# ML estimates for real and hypothetical materials (not simulated directly)

ML-r2SCAN meta-GGA run on PdRu4Te8 in No. 164 finished: bulk modulus B = 100 GPa
ML-r²SCAN+rVV10 run on OsAs2 (010) (Pnnm)/AlGaN2 (100) (Pmc21) [wurtzite (11-20)] stack (remark: this method failed a lab check) finished: work of separation (WoS) = 1.52 J/m^2
ML-r2SCAN meta-GGA run on CoPdN in P4/mmm finished: plasma energy ħω_p = 3.47 eV
ML-HSE06 hybrid DFT run on amorphous silicon yttrium tantalum oxynitride (Si0.51Y0.24Ta0.25O1.691N0.209) (remark: a learned potential made the glass) finished: estimated E_g including tail states = 4.38 eV
ML-r2SCAN meta-GGA run on CuPd2(101) in No. 139 finished: electron work function = 4.87 eV
ML-HSE06 with spin–orbit coupling run on In0.75Al0.25P/Al0.5625Ga0.4375As0.375P0.625 heterojunction on a (001) GaAs substrate (remark: this method failed a lab check) finished: hole barrier from In0.75Al0.25P into Al0.5625Ga0.4375As0.375P0.625 = -0.02 eV
ML-r2SCAN meta-GGA run on HfMn2 in No. 157 (remark: without LO-TO splitting) finished: highest optical phonon frequency at Γ = 316 cm^-1
ML-r²SCAN+rVV10 with HSE06 band edges run on CaCl2 (010) (Pnnm)/HgCdTe2 (100) (P-4m2) [zincblende (110)] heterostructure finished: hole barrier from CaCl2 into HgCdTe2 = -3.08 eV